Estimates, from a fitted model

For each compound: ML-estimated energy gap [eV]; ML-estimated high-frequency dielectric constant
HgS0.6Se0.4O4: 3.7 3.4
Co₀.₉₆Zn₀.₀₄F₂: 5.5 2.3
monoclinic sodium hafnate (Na₂HfO₃) [C2/c, No. 15]: 5.7 3.3
KMgPO4 [Cmcm]: 7.4 2.4
SrGdGaFe₂O₇: 2.1 4.8
Na₄Pb₀.₉₂Zn₀.₀₈S₄: 2.0 4.4
RbSnBiS4: 1.7 6.4
PbYF₅: 5.9 3.0
KLa₂IrO₆: 0.52 5.6
KCrHgSe₃: 1.3 6.9
Tl₀.₉Al₀.₉Sn₀.₁Se₂: 1.9 6.9
Cu2Zn0.55Cd0.45SnS4 [I-4]: 1.4 7.4
CsPbI0.6Br2.4: 2.3 4.3
Co₅Te₄N₂O₁₂: 3.0 4.4
PbYAgTe₃: 0.76 11
FeAg₀.₆Li₀.₄O₂: 1.8 5.9